Compound, Space group, Functional, Width of hyperbolic range [eV]
Cu6NaAl, Pmm2, ML-r2SCAN meta-GGA, 0.000
Zr2TaGaBa, #123, ML-r2SCAN meta-GGA, 0.000
Sr2Mg4Si3Al, #115, ML-r2SCAN meta-GGA, 0.610
BaCaZn2Ga2, #164, ML-r2SCAN meta-GGA, 0.000
Mg3Nb13, Amm2, ML-r2SCAN meta-GGA, 0.000
YAlC2, #9, ML-r2SCAN meta-GGA, 0.001
Ba2Ru4AuGe3, #115, ML-r2SCAN meta-GGA, 0.000
Pa12Nb2Cd2S11, P21/m, ML-r2SCAN meta-GGA, 0.000
Ti2Pt8P, #71, ML-r2SCAN meta-GGA, 0.000
Sc6GeTe3Se2, #119, ML-r2SCAN meta-GGA, 0.150
ZnInGe, #166, ML-r2SCAN meta-GGA, 0.000
Sn4BiAs5, #139, ML-r2SCAN meta-GGA, 0.000
BaGa2Si2, Cmcm, ML-r2SCAN meta-GGA, 0.000
Zr5Sc10Al2InSb6, #5, ML-r2SCAN meta-GGA, 0.000
LaAg10Zn2, #69, ML-r2SCAN meta-GGA, 0.000
Pd2Zn3Ag2, #12, ML-r2SCAN meta-GGA, 0.000